Rough figures, taken from calculations and perturbed at random

The Nb–O complex (Nb_Zr–Oᵢ) in monoclinic ZrO₂ (P2₁/c) was studied in approximate HSE06 hybrid DFT (remark: Nb_Zr–O_i(-3) is lower with its parts further apart; the host may rearrange around Nb_Zr–O_i(-3)), where its complex binding energy (Nb_Zr⁻ + Oᵢ²⁻ -> (Nb_Zr–Oᵢ)³⁻, energy cost of separating the pair) equals -0.2 eV.